Ti4VN4 (space group I4/m) was studied in ML-r²SCAN, where its energy gain of the FM state over the most stable alternative spin configuration equals -17 meV per magnetic atom.
Within ML-r2SCAN+rVV10, monoclinic Co2 Pb1 Sn1 Te4 (space group Cm, #8) is found to have an elastic modulus (E) of 68 GPa.
tetragonal Ni3 Pd4 Rh1 (space group I4/mmm, #139) was studied in ML-r²SCAN, where its DOS(E_F) equals 1.10 per eV per atom.
Within ML-r2SCAN+rVV10 shifted to the HSE06 gap, Ba3Sr3As2N4 (space group P-62m) is found to have a threshold energy for direct absorption of 10 per micrometer of 1.86 eV.
Y4SbP3 (space group Pmmm) was studied in ML-r2SCAN+rVV10, where its E_coh equals 5.58 eV/atom.
Within ML-r2SCAN+rVV10, monoclinic Cs1 Cu3 Nb1 S4 (space group P21/m, #11) is found to have a magnetization M of 0.000 Bohr magnetons per atom.
F-43m BN(110) on Pnma YScO3(100), fit 3 was studied in ML-r2SCAN+rVV10, where its shortest film–substrate distance equals 1.46 angstrom.
Within ML-r²SCAN, Sr2Pt3CuPd4 (space group P-4m2) is found to have an absorption cross section per unit volume of a small sphere in water from 400 to 700 nm of 18.8 μm²/μm³.
Within ML-r²SCAN, monoclinic Ba2 Ca1 O24 Tc6 (space group C2/c, #15) is found to have a Poisson's ratio σ of 0.277.
Within ML-r2SCAN+rVV10 shifted to the HSE06 gap, C16H12N2Si2 (space group P21/m) is found to have a Δn(589 nm) of 0.82.
Within ML-HSE06 + SOC, the In0.4375Al0.5625As0.5625Sb0.4375/GaAsSb (Sb content 87.5%) heterojunction, pseudomorphic on InAs0.8125Sb0.1875(001) is found to have an estimated band gap E_g of the second layer of 0.353 eV.
CaIrZnGa (space group Cmc21) was studied in ML-r²SCAN, where its total DOS at the Fermi energy calculated with SOC equals 0.504 per eV per atom.